# A fitted model's guesses for known or invented materials (not simulated directly)

ML-r2SCAN+rVV10 with HSE06 band edges gives a F-for-S substitution in Tl₃SbS₃ (space group R3m, rhombohedral) (in the growth that favours it most) (remark: further charges may be stable) a midgap formation energy of 0.61 eV.
ML-r2SCAN with HSE06 band edges gives an interstitial Li atom in RaMoO₄ (space group Pnma, orthorhombic) (in the growth that favours it most) (remark: further charges may be stable) a midgap formation energy of -0.46 eV.
ML-r2SCAN+rVV10 with HSE06 band edges gives interstitial Eu in BiAl2Se4 (space group P4/nnc) (in the growth that favours it most) (remark: further charges may be stable) a midgap formation energy of 1.79 eV.
ML-r2SCAN with HSE06 band edges gives N on Mg's site in Mg2WMoN4 (space group Pmmn) (in the growth that favours it most) (remark: further charges may be stable) a midgap formation energy of 4.90 eV.
ML-r2SCAN with HSE06 band edges predicts that a Eu-for-Ag substitution in Sc₂GaAgF₁₀ (space group P6₃mc, hexagonal) (in the growth that favours it most) (remark: further charges may be stable) has a midgap formation energy of 1.56 eV.
ML-r2SCAN with HSE06 band edges predicts that a Sr-on-Zr antisite defect in SrZrO₃ (space group I4/mcm, tetragonal) (in the growth that favours it most) (remark: further charges may be stable) has a midgap formation energy of 1.54 eV.
ML-r2SCAN with HSE06 band edges predicts that an In-on-Cu antisite defect in Cu₂In₂SeS₃ (space group C2, monoclinic) (in the growth that favours it most) (remark: further charges may be stable) has a midgap formation energy of 0.50 eV.
an ML model of the study of a defect (r2SCAN+rVV10, against HSE06's band edges) predicts that a Hg-for-Cd substitution in CdTe (space group P6₃mc, hexagonal) (remark: further charges may be stable) has a defect formation energy at mid-gap under the most favorable growth conditions of 0.12 eV.